Machine-learning estimates, not calculations

crystal, theory, remark, result
Cu3Sn(001) covered by NiGe(011), ML-r2SCAN+rVV10, -, work of separation per unit area 2.1 J m⁻²
MgF2(100) covered by Ga(100), ML-r2SCAN+rVV10, this method failed a lab check: work of separation, work of separation per unit area 0.3 J m⁻²
Cu3Sn(100) covered by FePd(001), ML-r2SCAN+rVV10, -, work of separation per unit area 3.1 J m⁻²
Li3Sb(111) covered by Be(0001), ML-r2SCAN+rVV10, this method failed a lab check: work of separation, work of separation per unit area 1.1 J m⁻²
Mg3Sb2(0001) covered by Pt(110), ML-r2SCAN+rVV10, this method failed a lab check: work of separation, work of separation per unit area 3.3 J m⁻²
La(111) on GaN(10−10) (wurtzite structure), ML-r2SCAN+rVV10, this method failed its lab check, interface separation energy 2.6 J m⁻²
AgBr(100) covered by CuAu3(100), ML-r2SCAN+rVV10, this method failed a lab check: work of separation, work of separation per unit area 1.3 J m⁻²
Cu2GeTe3(010) covered by Pt(111), ML-r2SCAN+rVV10, -, work of separation per unit area 2 J m⁻²
Na2PtO2(011) covered by MgO2H2(0001), ML-r2SCAN+rVV10, -, work of separation per unit area 0.9 J m⁻²
HfGe2(001) covered by bcc W(100), ML-r2SCAN+rVV10, -, work of separation per unit area 4.6 J m⁻²
AgMg(110) on Ti-ended CaTiO3(010) (orthorhombic perovskite structure), ML-r2SCAN+rVV10, this method failed a lab check: a work of adhesion's change between two substrates, interface separation energy 1.2 J m⁻²
NdMg2(110) covered by PdAs2(100), ML-r2SCAN+rVV10, -, work of separation per unit area 2.5 J m⁻²
Ti2InN(0001) covered by Au(110), ML-r2SCAN+rVV10, -, work of separation per unit area 4 J m⁻²
P-6m2 NbN(10-11) on Pm-3m LaAlO3(110), ML-r2SCAN+rVV10, this method failed a lab check: work of separation, work of separation per unit area 2.6 J m⁻²
Fm-3m YH2(111) on Fm-3m Cs2SnCl6(111), ML-r2SCAN+rVV10, this method failed a lab check: work of separation, work of separation per unit area 1.7 J m⁻²
RuAl(110) covered by Ta3Al2C(110), ML-r2SCAN+rVV10, -, work of separation per unit area 4.3 J m⁻²
Nb5B6(010) covered by IrO2(110), ML-r2SCAN+rVV10, -, work of separation per unit area 5.1 J m⁻²
ZnAl2O4(100) covered by YSe(100), ML-r2SCAN+rVV10, this method failed a lab check: work of separation, work of separation per unit area 2.5 J m⁻²
Pm-3m NiAl(110) on Pa-3 RuSe2(100), ML-r2SCAN+rVV10, this method failed a lab check: work of separation, work of separation per unit area 1.6 J m⁻²
Bi2Te2Se(0001) covered by PbS(111), ML-r2SCAN+rVV10, -, work of separation per unit area 0.3 J m⁻²
Nd2O3(01-11) covered by YZn(110), ML-r2SCAN+rVV10, this method failed a lab check: work of separation, work of separation per unit area 1.5 J m⁻²
P63/mmc Dy(10-11) on P42/mnm MoO2(100), ML-r2SCAN+rVV10, -, work of separation per unit area 4.1 J m⁻²
RuO2(101) (rutile type)/Re(0001) interface, ML-r2SCAN+rVV10, "this method has passed no lab check, and failed one on pairs that react", interface separation energy 3.5 J m⁻²
La2Sn2O7(100) covered by CaWO4(001), ML-r2SCAN+rVV10, -, work of separation per unit area 0.8 J m⁻²
Sr3Ti2O7(001) covered by NiAl(110), ML-r2SCAN+rVV10, this method failed a lab check: work of separation, work of separation per unit area 1 J m⁻²
TiSi-terminated Ti5Si3(0001) (Mn5Si3 type)/Cr(110) interface, ML-r2SCAN+rVV10, "this method has passed no lab check, and failed one on pairs that react", interface separation energy 3.7 J m⁻²
MgPd(110) covered by TiRu(111), ML-r2SCAN+rVV10, -, work of separation per unit area 3 J m⁻²
Pt3Ge(112) covered by Fe4N(110), ML-r2SCAN+rVV10, -, work of separation per unit area 4.2 J m⁻²
hexagonal CuAlO2(10-10) covered by AlP(100), ML-r2SCAN+rVV10, -, work of separation per unit area 1.2 J m⁻²
NiSi2(110) covered by Hf3Ge2(100), ML-r2SCAN+rVV10, -, work of separation per unit area 2.9 J m⁻²
VB(010) covered by Fe3Al(100), ML-r2SCAN+rVV10, -, work of separation per unit area 5.7 J m⁻²
Ru(0001) on Y-ended YB2(0001) (aluminium diboride structure), ML-r2SCAN+rVV10, "this method has passed no lab check, and failed one on pairs that react", interface separation energy 3.8 J m⁻²